| compound | space group | system | theory | remark | result |
|---|---|---|---|---|---|
| BeGaAlO₄ | Pnma | interstitial Cl (Clᵢ) | an ML model of the study of a defect (r2SCAN, against HSE06's band edges) | further charges may be stable | defect formation energy E_f (E_F at midgap, most favorable chemical potentials) 8.5 eV |
| SrFeAlO₄ | I4̄ | - | ML-r2SCAN+U and HSE06 | - | static dielectric constant ε_0 9 |
| Pm3̄m KMgF₃(100)/R3m MoS₂(0001) stack | - | - | ML-r2SCAN+rVV10 with HSE06 band edges | - | VBM of KMgF₃ relative to MoS₂ -3.4 eV |
| Ca₂AsN₃(100) surface | Cmc2₁ | from the bulk band edges | ML-HSE06 | - | IP 3.5 eV |
| Ni₄AuGa₃ | P4/mmm | - | ML-r²SCAN | - | ω_p 5.5 eV |
| Ag₄SnMg₃P₄H₁₂I₁₂ | P1 | carriers: holes | ML-HSE06 with spin-orbit coupling where it matters, averaged at 300 K, over all directions | - | HSE06 mean hole effective mass m_h* 1.1 mₑ |
| PtTe/single-layer MoSSe (Se side down) contact | - | - | ML-r2SCAN+rVV10 | - | work per unit area to rigidly separate the interface 0.3 J m-2 |
| P-421m BaTe3(001) on P63/mmc WS2(0001) | - | - | ML-r2SCAN+rVV10 | this method failed a lab check | separation work 0.2 J m-2 |
| Na₄PbO₄ | C2/m | - | ML-HSE06 | - | predicted energy band gap 2.5 eV |
| B2AsSb | I-42d | interstitial H | an ML model of the study of a defect (r2SCAN, against HSE06's band edges) | further charges may be stable | defect formation energy E_f (E_F at midgap, most favorable chemical potentials) 2.5 eV |
| I4̄3m Li₃NbO₄(110)/Pca2₁ ZrO₂(100) | - | - | ML-r2SCAN+rVV10 | this method failed a lab check | separation work 1.3 J m-2 |
| amorphous Ga76Ta24 oxide | - | - | ML-r²SCAN | a learned potential made the glass | static dielectric constant 12 |
| CaZnIn(001) surface | Pnma | - | ML-PBEsol | - | surface energy σ 0.9 J m-2 |
| Se₄₆As₄₂S₇Ge₅ glass | - | - | ML-HSE06 | a learned potential made the glass | predicted band gap excluding tail states 2.2 eV |
| Sr₄Pd₃Ag₁₆(102) surface | P4/mmm | - | ML-r²SCAN | - | work function Φ 3.5 eV |
| CrNi₆In(110) surface | P4/mmm | - | ML-r²SCAN | - | surface energy σ 2.1 J m-2 |
| Ce₆Sn₂BiTe₃ | C2/m | - | ML-r2SCAN+rVV10 | - | ω_p 1.4 eV |
| Sr₃Cu₃Ga | C2/m | - | ML-r²SCAN | - | B_0 35 GPa |
| CaGeSiO5 | C2/c | Rh on Si's site, in the growth that favours it most | ML-r2SCAN with HSE06 band edges | further charges may be stable | formation energy for E_F in the middle of the band gap 1.7 eV |
| Cu(110)/single-layer ZrSe₂ contact | - | - | ML-r2SCAN+rVV10 | - | work per unit area to rigidly separate the interface 1.1 J m-2 |
| LaW₃Si₂(112̄1) surface | P6/mmm | - | ML-r²SCAN | - | surface energy σ 1.8 J m-2 |
| (OF₃)(PF₆) | R3 | - | ML-r2SCAN+rVV10 | - | B_0 10 GPa |
| BaBi₂N₂O₉(105) surface | I4/mmm | - | ML-r2SCAN+rVV10 | - | IP 6.4 eV |
| LiInCu₂SbPd₈ | Pmm2 | - | ML-PBEsol | - | B_0 160 GPa |
| Hf₅Si₃/InGaAs₂(001) contact | - | - | ML-r²SCAN | - | interfacial energy σ 0.2 J m-2 |
| Y₃AcO₆ | P2₁/m | at 300 K | ML-r²SCAN | - | lattice thermal conductivity κ_pure of isotopically pure material 5 W/(m K) |
| RbAl₃ | Pm3̄m | - | ML-r2SCAN+rVV10 | - | shear modulus μ 26 GPa |
| crystalline PdRu on amorphous Al2O3 | - | - | ML-r²SCAN | a learned potential made the glass; this method failed a lab check | effective work function of the metal on the dielectric 5.0 eV |
| TaIr/ZnTe(110) contact | - | - | ML-r²SCAN | - | interfacial energy σ 1.4 J m-2 |
| amorphous Sr62As31Mg7 oxide | - | - | ML-HSE06 | a learned potential made the glass | predicted E_g (with band tails) 4.5 eV |
| bilayer TiSe2 | - | - | ML-r2SCAN+rVV10 | this method failed a lab check | interfacial work of separation 0.33 J m-2 |
| β-Al0.25In0.25Ga1.5O3/β-Al1.25Ga0.75O3 on β-Al1.25In0.25Ga0.5O3(−201) | - | - | an ML model of a dielectric-dependent hybrid+SOC | this method failed a lab check | VBM of β-Al₀.₂₅In₀.₂₅Ga₁.₅O₃ relative to β-Al₁.₂₅Ga₀.₇₅O₃ 0.5 eV |